Estimated by a model fitted to DFT

monoclinic zirconia (P21/c, monoclinic), P(O)–Al(Zr) complex
functional: ML-HSE
remark: shallow levels aren't counted
transition level above valence band (+6/+4): 1.38 eV